Machine-learning estimates for known or invented materials (not first-principles results):

## PbSnP4N8 (R3m), C on P's site
an ML model of the study of a defect (r2SCAN+rVV10, against HSE06's band edges, with one trapped carrier's self-interaction removed) results
remark: further charges may be stable
defect's formation energy in mid-gap, under the growth that favours it: 2.47 eV

## AlAsS (Pnma), Al vacancy, in the growth that favours it most
ML-r2SCAN with HSE06 band edges results
remark: further charges may be stable
formation energy with Fermi level in mid gap: 2.14 eV

## Cu2Al2TeS3 (C2), Cu vacancy, in the growth that favours it most
ML-r2SCAN with HSE06 band edges results
remark: further charges may be stable
formation energy with Fermi level in mid gap: -0.04 eV

## langasite-type Ca3Al3NbSi2O14, point defect H_i, growth conditions giving the lowest defect formation energy
ML-r2SCAN with HSE06 band edges results
remark: further charges may be stable
formation energy with Fermi level in mid gap: 0.42 eV

## InAg3Bi2Te6 (P1, triclinic), point defect Bi_i, growth conditions giving the lowest defect formation energy
ML-r2SCAN with HSE06 band edges results
remark: further charges may be stable
formation energy with Fermi level in mid gap: 1.52 eV

## Rb2US4 (I4/mmm, tetragonal), point defect S_i, growth conditions giving the lowest defect formation energy
ML-r2SCAN with HSE06 band edges results
remark: further charges may be stable
formation energy with Fermi level in mid gap: 0.67 eV

## Sr2SiSe4 (Fddd, orthorhombic), point defect V_Se, growth conditions giving the lowest defect formation energy
ML-r2SCAN with HSE06 band edges results
remark: further charges may be stable
formation energy with Fermi level in mid gap: 2.02 eV

## TlAlTe2 (I-42d, tetragonal), point defect Al_Te, growth conditions giving the lowest defect formation energy
ML-r2SCAN with HSE06 band edges results
remark: further charges may be stable
formation energy with Fermi level in mid gap: 2.86 eV

## K2CuF5 (P4/mmm, tetragonal), point defect Cl_i
an ML model of the study of a defect (r2SCAN, against HSE06's band edges, with one trapped carrier's self-interaction removed) results
remark: further charges may be stable
defect's formation energy in mid-gap, under the growth that favours it: 1.83 eV

## Sr2Mo3O8 (P63mc), interstitial Mo, in the growth that favours it most
ML-r2SCAN with HSE06 band edges results
remark: further charges may be stable
formation energy with Fermi level in mid gap: 2.32 eV

## As2Te3 (R-3m, rhombohedral), point defect Cu_i
an ML model of the study of a defect (r2SCAN+rVV10, against HSE06's band edges) results
remark: further charges may be stable
defect's formation energy in mid-gap, under the growth that favours it: 0.69 eV

## BeGeAs2 (I-42d), Ge on As's site, in the growth that favours it most
ML-r2SCAN with HSE06 band edges results
remark: further charges may be stable
formation energy with Fermi level in mid gap: 0.64 eV

## MgZn3S4 (P-43m), Na on Zn's site
an ML model of the study of a defect (r2SCAN+rVV10, against HSE06's band edges, with one trapped carrier's self-interaction removed) results
remark: further charges may be stable
defect's formation energy in mid-gap, under the growth that favours it: 0.46 eV

## In2TeSe2 (Cc, monoclinic), point defect V_Te, growth conditions giving the lowest defect formation energy
ML-r2SCAN+rVV10 with HSE06 band edges results
remark: further charges may be stable
formation energy with Fermi level in mid gap: 1.22 eV

## YAuSe2 (P3m1, trigonal), point defect V_Se, growth conditions giving the lowest defect formation energy
ML-r2SCAN+rVV10 with HSE06 band edges results
remark: further charges may be stable
formation energy with Fermi level in mid gap: 2.03 eV

## LiBeAs (P4/nmm), Be vacancy, in the growth that favours it most
ML-r2SCAN with HSE06 band edges results
remark: further charges may be stable
formation energy with Fermi level in mid gap: -0.09 eV

## Al2Te2Se (Cmc21, orthorhombic), point defect Zn_Al
an ML model of the study of a defect (r2SCAN+rVV10, against HSE06's band edges, with one trapped carrier's self-interaction removed) results
remark: further charges may be stable
defect's formation energy in mid-gap, under the growth that favours it: 0.12 eV

## TiZrO4 (P-4m2, tetragonal), point defect Mg_i
an ML model of the study of a defect (r2SCAN, against HSE06's band edges, with one trapped carrier's self-interaction removed) results
remark: further charges may be stable
defect's formation energy in mid-gap, under the growth that favours it: -0.97 eV

## CaSi(BO3)2 (R-3), Ge on B's site, in the growth that favours it most
ML-r2SCAN with HSE06 band edges results
remark: further charges may be stable
formation energy with Fermi level in mid gap: 2.09 eV

## Ho2O3 (P-3m1), interstitial Ca, in the growth that favours it most
ML-r2SCAN with HSE06 band edges results
remark: further charges may be stable
formation energy with Fermi level in mid gap: 1.86 eV

## BaAl2O4 (P63, hexagonal), point defect K_Ba, growth conditions giving the lowest defect formation energy
ML-r2SCAN with HSE06 band edges results
remark: further charges may be stable
formation energy with Fermi level in mid gap: 0.08 eV

## Sn3As4 (P31c, trigonal), point defect Sb_Sn
an ML model of the study of a defect (r2SCAN, against HSE06's band edges) results
remark: further charges may be stable
defect's formation energy in mid-gap, under the growth that favours it: 0.49 eV

## Na3Sc2USe6 (C2/m, monoclinic), point defect O_Se
an ML model of the study of a defect (r2SCAN+rVV10, against HSE06's band edges) results
remark: further charges may be stable
defect's formation energy in mid-gap, under the growth that favours it: 1.12 eV

## Ge3As4 (P-43m, cubic), point defect H_i
an ML model of the study of a defect (r2SCAN, against HSE06's band edges) results
remark: further charges may be stable
defect's formation energy in mid-gap, under the growth that favours it: 1.36 eV